Estimates, from a fitted model

Columns: ML-estimated cell parameter c [nm]; ML-estimated hardness [GPa]; ML-estimated polycrystalline shear modulus [GPa]
S0.15C0.85 (P63/mmc): 0.87 17.5 34
Al4EuPdSi2 (P4/mmm, tetragonal): 1.14 5.6 49
Ta0.87Sc0.13Al3 (I4/mmm): 1.18 4.10 100
Dy3FO12Te4 (P6_3mc, hexagonal): 0.82 4.17 31
AgGeSm (I4_1md, tetragonal): 0.471 3.56 51
Eu2MnPbS5 (I4/mcm, tetragonal): 1.19 2.30 28
Ba4Ga2O5S2 (P4/mbm, tetragonal): 1.00 4.05 35
C2CsPt (P4_2/mmc, tetragonal): 0.70 3.15 17